Surrogate-model predictions

Ta3I7 (001) grown on RbLaO2 (10-14); ML-estimated r²SCAN+rVV10; work of separation 0.3 J/m²
Sc (0001)–Ta2Si (112) (CuAl2 structure) interface; ML-estimated r²SCAN+rVV10 (remark: this method has passed no lab check, and failed one on pairs that react); work of separation 3.78 J/m²